Estimated by a model fitted to DFT

ML-estimated r2SCAN gives Ba migration by the interstitial mechanism in Si2N2O in Cmc21 (orthorhombic, charge +2) a migration barrier of 1.39 eV.
ML-predicted HSE06 predicts that the O_i-C_i complex in low quartz (O2Si) has a complex binding energy (Fermi level at the valence band maximum, positive if bound) of 0.87 eV.
estimated HSE06 predicts that the Ta_Sc-P_Sc complex in cubic O3Sc2 has a complex binding energy (P_Sc^{0} + Ta_Sc^{2+} -> (P_Sc-Ta_Sc)^{2+}, positive if bound) of 0.76 eV.
surrogate HSE06 predicts that the Ru_C-N_C complex in cubic diamond (C) has a complex binding energy (Fermi level at the conduction band minimum, positive if bound) of 2.76 eV.
ML-predicted HSE06 gives the Zr_In-K_In complex in bixbyite In2O3 a complex binding energy (K_In^{1+} + Zr_In^{1+} -> (K_In-Zr_In)^{2+}, positive if bound) of 0.05 eV.
ML-HSE06 gives the Sb_C-Be_Si complex in 4H-CSi a complex binding energy (Fermi level in the middle of the gap, positive if bound) of 2.25 eV.
ML-HSE06 predicts that the Sr_Al-Hf_Al complex in AlN (remark: shallow levels aren't counted) has a charge-state transition level (2+/1+) referenced to the VBM of 0.37 eV.
estimated HSE06 gives the Li_i-S_O complex in polar orthorhombic HfO2 in Pca21, #29 a complex binding energy (S_O^{2+} + Li_i^{1+} -> (S_O-Li_i)^{3+}, positive if bound) of -0.09 eV.
estimated r2SCAN gives the Sc–vacancy pair moving on the Zr sublattice in tetragonal O2Zr in P42/nmc, #137 (q=-5) a migration barrier of 2.97 eV.
surrogate HSE06 predicts that the Zn_Ga-Cd_Ga complex in beta-Ga2O3 in C2/m, #12 (remark: shallow levels aren't counted) has a charge-state transition level (1−/2−) referenced to the VBM of 1.59 eV.
estimated HSE06 predicts that the O_i-C_i complex in Ge has a complex binding energy (C_i^{1+} + O_i^{0} -> (C_i-O_i)^{1+}, positive if bound) of 1.19 eV.
surrogate r2SCAN gives Mo_i migration in InP (q=+1) a migration barrier of 1.01 eV.